Estimates from a network trained on simulations (not calculations)

Task: estimate the ML-r2SCAN result for YHSe (P6_3/mmc).
Answer: shear modulus 66 GPa

Q: What does ML-r2SCAN+rVV10 give for K3V5CoTe12 (I4)?
A: The energy of formation is -0.60 eV per atom.